{"formula": "K2GaP", "sg": "Cmcm", "xc": "ML-r²SCAN+rVV10", "bulk modulus [GPa]": 21.1}
{"formula": "Sr₂Ba(BO₃)₂(20-1) surface", "sg": "P2₁/c, No. 14", "xc": "ML-r²SCAN+U", "ionization potential [eV]": 4.51}
{"formula": "Rb₄SrGe₃O₉", "sg": "C2, No. 5", "xc": "ML-r2SCAN", "hole mass [m_e]": 12.5}
{"formula": "Sb(0001) on BeO(11−20) (wurtzite structure)", "xc": "ML-r²SCAN+rVV10 with HSE06 band edges", "n-type SBH [eV]": 5.36}
{"formula": "Rb₂NbOF₅", "sg": "I4mm, No. 107", "xc": "ML-r2SCAN", "electron effective mass m* [m_e]": 17.7}
{"formula": "K2Li4Ti8Ir4O27", "sg": "I-4", "xc": "ML-HSE06", "electronic part of the relative permittivity (εel)": 5.42}
{"formula": "BiRuAuO₅", "sg": "P4/mmm, No. 123", "xc": "ML-HSE06", "predicted bandgap [eV]": 0.10}
{"formula": "C8H20N2O9", "sg": "C2/c", "xc": "ML-r2SCAN", "αV/3 at room temperature [10⁻⁶/K]": 20.7}
{"formula": "monolayer WSSe (S side down) on NiAl(110)", "xc": "ML-r²SCAN+rVV10 with HSE06 band edges", "remark": "this method failed a lab check", "n-type SBH [eV]": 0.56}
{"formula": "Fe₂B(001) on top of hexagonal NbN(10-10)", "xc": "ML-r²SCAN+rVV10", "remark": "this method failed a lab check", "work of separation W_sep [J/m^2]": 3.49}
{"formula": "MgSn₇As₁₀", "sg": "P1, No. 1", "xc": "ML-r2SCAN", "static dielectric constant ε0": 16.2}
{"formula": "PbZr₀.₇₅Ti₀.₂₅O₃/SrZr₀.₇₅Hf₀.₂₅O₃, pseudomorphic on Ba₀.₅Pb₀.₅SnO₃(001)", "xc": "an ML model of a dielectric-dependent hybrid+SOC", "remark": "this method failed a lab check", "conduction band offset ΔEc (positive if lower in the first layer) [eV]": 1.50}
{"formula": "KTlPdBr₄", "sg": "Pmmm, No. 47", "xc": "ML-r²SCAN+rVV10", "electron effective mass m* [m_e]": 0.78}
{"formula": "amorphous Ga₁₂As₂₈Se₄₄S₁₆", "xc": "ML-HSE06", "remark": "a learned potential made the glass", "predicted bandgap without tail states [eV]": 2.14}
{"formula": "Bi(0001)/single-layer BiOBr contact", "xc": "ML-r²SCAN+rVV10 with HSE06 band edges", "remark": "this method failed a lab check", "n-type SBH [eV]": -0.30}
{"formula": "Ra4Sr8AlGa3Cl4O16", "sg": "I4/mcm", "case": "V on Ga's site", "xc": "ML-DD-RSH-CAM", "remark": "further charges may be stable", "donor level (0/+1) above Ev [eV]": 3.95}
{"formula": "IrTe₂/single-layer phosphorene contact", "xc": "ML-r²SCAN+rVV10 with HSE06 band edges", "remark": "this method failed a lab check", "n-type SBH [eV]": 1.07}
{"formula": "SnO(001) covered by Ni(111)", "xc": "ML-r²SCAN+rVV10 with HSE06 band edges", "n-type SBH [eV]": -0.21}
{"formula": "amorphous ZrO₂/crystalline MoW interface", "xc": "ML-r2SCAN", "remark": "a learned potential made the glass; this method failed a lab check", "EWF [eV]": 3.98}
{"formula": "CaCN₂(01-12)/BaZrO₃(100) heterointerface", "xc": "ML-r²SCAN+rVV10 with HSE06 band edges", "valence band offset ΔEv (positive if lower in the substrate) [eV]": 0.98}
{"formula": "Ba3CeS7", "sg": "Ima2", "xc": "ML-HSE06+D3", "predicted bandgap [eV]": 2.03}
{"formula": "NaZnF3", "sg": "Pnma", "case": "(112) surface", "xc": "ML-r2SCAN", "ionization potential [eV]": 7.62}
{"formula": "Ga₂TeS₄", "sg": "I4/m, No. 87", "case": "sulfur-site arsenic, Δμ at the growth limit of lowest defect ΔHf", "xc": "ML-r²SCAN+rVV10 with HSE06 band edges", "remark": "further charges may be stable", "formation energy with the Fermi level at midgap [eV]": 1.33}
{"formula": "LaYCo2O6", "sg": "R3c", "xc": "ML-r2SCAN", "remark": "without LO-TO splitting", "ω_max(Γ) [cm^-1]": 683}